Surrogate-model predictions

* BN (space group F-43m), Al on B's site next to Nb on B's site: estimated HSE06 (remark: shallow levels aren't counted) trap level E_t − E_v (-/2-) 5.61 eV
* 2H-molybdenum disulfide, sodium-aluminum pair (Na_i–Al_Mo): estimated HSE06 E_b for neutral defects (positive means attraction) 1.85 eV
* ferroelectric orthorhombic hafnium oxide, tellurium-lutetium pair (Te_O–Lu_Hf): estimated HSE06 E_b for Lu_Hf (q = -1) + Te_O (q = 0) → (Lu_Hf-Te_O) (q = -1) (positive means attraction) 0.2 eV
* IGZO (InGaZnO4) (space group P2/m), yttrium-magnesium pair (Y_Zn–Mg_In), alloy with ordered site occupancy: estimated HSE06 E_b for Mg_In (q = -1) + Y_Zn (q = +1) → (Mg_In-Y_Zn) (q = 0) (positive means attraction) 0.41 eV
* 4H-silicon carbide, zinc-gold pair (Zn_Si–Au_C): ML-predicted HSE06 (remark: shallow levels aren't counted) trap level E_t − E_v (2+/+) 0.02 eV
* alpha-quartz silica (space group P3221), lithium-copper pair (Li_i–Cu_i): ML-HSE06 E_b for Cu_i (q = -1) + Li_i (q = -1) → (Cu_i-Li_i) (q = -2) (positive means attraction) -0.05 eV
* Al2O3 (space group C2/m), Ge migration by the interstitial mechanism, θ-phase, charge +2: ML-predicted r2SCAN migration barrier 0.95 eV
* C54 titanium disilicide, silicon-vacancy-assisted migration of silicon-site silver: estimated r2SCAN migration barrier 1.32 eV
* baddeleyite (zirconia), oxygen-yttrium pair (O_i–Y_Zr): ML-HSE06 (remark: shallow levels aren't counted) trap depth E_c − E_t (-/3-) 2.56 eV
* HZO (HfZrO4) (space group Pc), vacancy-yttrium pair (V_Zr–Y_Zr), alloy with ordered site occupancy: ML-predicted HSE06 (remark: shallow levels aren't counted) trap level E_t − E_v (0/-) 1.07 eV
* c-silicon, iron-selenium pair (Fe_i–Se_Si): ML-predicted HSE06 E_b for neutral defects (positive means attraction) 0.57 eV
* wurtzite gallium nitride (space group P63mc), titanium-titanium pair (Ti_Ga–Ti_Ga): ML-estimated HSE06 E_b for neutral defects (positive means attraction) 0.34 eV
* wurtzite AlN (space group P63mc), Sc on Al's site next to Sn on Al's site: surrogate HSE06 E_b for neutral defects (positive means attraction) 0.22 eV
* rutile SnO2 (space group P42/mnm), C on O's site next to Na on Sn's site: surrogate HSE06 E_b for Fermi energy at the conduction band edge (positive means attraction) 2.59 eV
* rhombohedral LaAlO3 (space group R-3c), Li on La's site next to Na on La's site: surrogate HSE06 E_b for Li_La (q = 0) + Na_La (q = -2) → (Li_La-Na_La) (q = -2) (positive means attraction) 0.63 eV
* zinc-blende GaSb (space group F-43m), Zr on Ga's site next to a vacancy of Ga: ML-estimated HSE06 E_b for Zr_Ga (q = +1) + V_Ga (q = -2) → (Zr_Ga-V_Ga) (q = -1) (positive means attraction) 0.62 eV
* 2H-tungsten diselenide, titanium-chlorine pair (Ti_W–Cl_Se): ML-estimated HSE06 E_b for Cl_Se (q = +1) + Ti_W (q = -1) → (Cl_Se-Ti_W) (q = 0) (positive means attraction) 1 eV
* bixbyite indium oxide (space group Ia-3), beryllium-beryllium pair (Be_In–Be_In): surrogate HSE06 (remark: shallow levels aren't counted) trap level E_t − E_v (+/0) 1.02 eV
* ZnTe (space group F-43m), interstitial Fe next to interstitial Ni: estimated HSE06 (remark: shallow levels aren't counted) trap depth E_c − E_t (2+/+) 1.9 eV
* cubic scandium oxide (space group Ia-3), lithium-vacancy pair (Li_i–V_Sc): surrogate HSE06 (remark: shallow levels aren't counted) trap level E_t − E_v (+/2-) 1.43 eV
* rhombohedral lithium tantalate, W_i migration, charge state +1: surrogate r2SCAN migration barrier 2.06 eV
* wurtzite zinc oxide (space group P63mc), magnesium-magnesium pair (Mg_Zn–Mg_Zn): ML-predicted HSE06 E_b for Fermi energy at the conduction band edge (positive means attraction) -0.01 eV